Machine-learning estimates for known or invented materials:

With ML-r2SCAN+rVV10, we obtain for BL Ni2SbTe2 (remark: this method failed a lab check) an interlayer separation energy of 0.423 J m⁻².
Calculations on BL Na3TeO3(OH) with ML-r2SCAN+rVV10 (remark: this method failed a lab check) yield an interlayer separation energy of 0.332 J m⁻².
Calculations on BL MnSb2Te4 with ML-r2SCAN+rVV10 (remark: this method failed a lab check) yield an interlayer separation energy of 0.314 J m⁻².
With ML-r2SCAN+rVV10, we obtain for BL PdCl3 (remark: this method failed a lab check) an interlayer separation energy of 0.255 J m⁻².
Calculations on BL HfCl with ML-r2SCAN+rVV10 (remark: this method failed a lab check) yield an interlayer separation energy of 0.283 J m⁻².
With ML-r2SCAN+rVV10, we obtain for BL SnBi2S4 (remark: this method failed a lab check) an interlayer separation energy of 0.280 J m⁻².
Calculations on BL Sb2Se3 with ML-r2SCAN+rVV10 (remark: this method failed a lab check) yield an interlayer separation energy of 0.302 J m⁻².
Calculations on bilayer ZnCdAsBr with ML-r2SCAN+rVV10 (remark: this method failed a lab check) yield an interlayer separation energy of 0.308 J m⁻².